Output of a DFT surrogate for possibly hypothetical materials.

ML-r²SCAN with HSE06's shift predicts that amorphous Y46Co38Al16 oxynitride with 20% N (remark: a learned potential made the glass; this method failed a lab check) has a predicted E_g (Tauc) of 3.60 eV. ML-r²SCAN with HSE06's shift gives amorphous zirconium-silicon-selenium (12 at.% Zr, 54 at.% Si and 34 at.% Se) (remark: a learned potential made the glass; this method failed a lab check) a predicted E_g (Tauc) of 1.59 eV. ML-r²SCAN with HSE06's shift gives amorphous Al-Si-K-O (cation ratio Al:Si:K = 55:39:6) (remark: a learned potential made the glass; this method failed a lab check) a predicted E_g (Tauc) of 6.13 eV. ML-r²SCAN with HSE06's shift predicts that amorphous tin-antimony-tellurium (15 at.% Sn, 15 at.% Sb and 70 at.% Te) (remark: a learned potential made the glass; this method failed a lab check) has a predicted E_g (Tauc) of 0.36 eV. ML-r²SCAN with HSE06's shift gives amorphous germanium-selenium-sulfur (15 at.% Ge, 35 at.% Se and 50 at.% S) (remark: a learned potential made the glass; this method failed a lab check) a predicted E_g (Tauc) of 2.03 eV. ML-r²SCAN with HSE06's shift predicts that amorphous Si52Al21Te17P10 oxide (remark: a learned potential made the glass; this method failed a lab check) has a predicted E_g (Tauc) of 4.58 eV. ML-r²SCAN with HSE06's shift predicts that amorphous Zn67Al18W15 oxide (remark: a learned potential made the glass; this method failed a lab check) has a predicted E_g (Tauc) of 3.68 eV. ML-r²SCAN with HSE06's shift gives amorphous Al61Hf39 oxynitride with 50% N (remark: a learned potential made the glass; this method failed a lab check) a predicted E_g (Tauc) of 3.80 eV. ML-r²SCAN with HSE06's shift predicts that amorphous lead-tellurium-selenium-sulfur (32 at.% Pb, 18 at.% Te, 35 at.% Se and 15 at.% S) (remark: a learned potential made the glass; this method failed a lab check) has a predicted E_g (Tauc) of 1.09 eV. ML-r²SCAN with HSE06's shift predicts that amorphous Al/Zr-doped SiO2 (11 cation % Al and 5 cation % Zr) (remark: a learned potential made the glass; this method failed a lab check) has a predicted E_g (Tauc) of 6.12 eV. ML-r²SCAN with HSE06's shift predicts that amorphous Ta59Y23Sr18 oxide (remark: a learned potential made the glass; this method failed a lab check) has a predicted E_g (Tauc) of 4.97 eV. ML-r²SCAN with HSE06's shift predicts that amorphous Sn78Hf22 oxide (remark: a learned potential made the glass; this method failed a lab check) has a predicted E_g (Tauc) of 2.80 eV. ML-r²SCAN with HSE06's shift gives amorphous Ge/Ba-doped HfO2 (9 cation % Ge and 9 cation % Ba) (remark: a learned potential made the glass; this method failed a lab check) a predicted E_g (Tauc) of 5.43 eV. ML-r²SCAN with HSE06's shift gives amorphous arsenic-boron-selenium (6 at.% As, 4 at.% B and 90 at.% Se) (remark: a learned potential made the glass; this method failed a lab check) a predicted E_g (Tauc) of 1.50 eV. ML-r²SCAN with HSE06's shift predicts that amorphous Lu-Zr-Hf-O (cation ratio Lu:Zr:Hf = 42:31:27) (remark: a learned potential made the glass; this method failed a lab check) has a predicted E_g (Tauc) of 5.30 eV. ML-r²SCAN with HSE06's shift predicts that amorphous germanium-arsenic-selenium (19 at.% Ge, 17 at.% As and 64 at.% Se) (remark: a learned potential made the glass; this method failed a lab check) has a predicted E_g (Tauc) of 1.72 eV. ML-r²SCAN with HSE06's shift gives amorphous Sc-W-O (cation ratio Sc:W = 71:29) (remark: a learned potential made the glass; this method failed a lab check) a predicted E_g (Tauc) of 4.31 eV. ML-r²SCAN with HSE06's shift gives amorphous indium-arsenic-selenium (5 at.% In, 37 at.% As and 58 at.% Se) (remark: a learned potential made the glass; this method failed a lab check) a predicted E_g (Tauc) of 1.50 eV. ML-r²SCAN with HSE06's shift gives amorphous La83Sc17 oxide (remark: a learned potential made the glass; this method failed a lab check) a predicted E_g (Tauc) of 4.97 eV. ML-r²SCAN with HSE06's shift gives amorphous Si53B47 oxynitride with 95% N (remark: a learned potential made the glass; this method failed a lab check) a predicted E_g (Tauc) of 4.25 eV. ML-r²SCAN with HSE06's shift predicts that amorphous Zr69Bi31 oxide (remark: a learned potential made the glass; this method failed a lab check) has a predicted E_g (Tauc) of 3.90 eV. ML-r²SCAN with HSE06's shift predicts that amorphous W/Ga-doped GeO2 (9 cation % W and 8 cation % Ga) (remark: a learned potential made the glass; this method failed a lab check) has a predicted E_g (Tauc) of 4.70 eV. ML-r²SCAN with HSE06's shift predicts that amorphous germanium-arsenic-selenium (3 at.% Ge, 30 at.% As and 67 at.% Se) (remark: a learned potential made the glass; this method failed a lab check) has a predicted E_g (Tauc) of 1.54 eV. ML-r²SCAN with HSE06's shift predicts that amorphous gallium-antimony-tellurium-selenium (4 at.% Ga, 30 at.% Sb, 21 at.% Te and 45 at.% Se) (remark: a learned potential made the glass; this method failed a lab check) has a predicted E_g (Tauc) of 1.04 eV. ML-r²SCAN with HSE06's shift gives amorphous Si39.3Ca2.5O12.2N46 (remark: a learned potential made the glass; this method failed a lab check) a predicted E_g (Tauc) of 4.72 eV. ML-r²SCAN with HSE06's shift predicts that amorphous germanium-silicon-selenium (9 at.% Ge, 48 at.% Si and 43 at.% Se) (remark: a learned potential made the glass; this method failed a lab check) has a predicted E_g (Tauc) of 1.60 eV. ML-r²SCAN with HSE06's shift predicts that amorphous Y67Si33 oxynitride with 32% N (remark: a learned potential made the glass; this method failed a lab check) has a predicted E_g (Tauc) of 4.07 eV. ML-r²SCAN with HSE06's shift gives amorphous Al-Mg-La-O (cation ratio Al:Mg:La = 73:17:10) (remark: a learned potential made the glass; this method failed a lab check) a predicted E_g (Tauc) of 6.06 eV. ML-r²SCAN with HSE06's shift gives amorphous titanium-germanium-selenium (57 at.% Ti, 11 at.% Ge and 32 at.% Se) (remark: a learned potential made the glass; this method failed a lab check) a predicted E_g (Tauc) of 2.66 eV. ML-r²SCAN with HSE06's shift gives amorphous Si-La-B-O (cation ratio Si:La:B = 69:21:10) (remark: a learned potential made the glass; this method failed a lab check) a predicted E_g (Tauc) of 6.59 eV. ML-r²SCAN with HSE06's shift predicts that amorphous Si-B-Ge-O (cation ratio Si:B:Ge = 58:26:16) (remark: a learned potential made the glass; this method failed a lab check) has a predicted E_g (Tauc) of 6.48 eV. ML-r²SCAN with HSE06's shift gives amorphous Al77Si23 oxynitride with 33% N (remark: a learned potential made the glass; this method failed a lab check) a predicted E_g (Tauc) of 4.93 eV.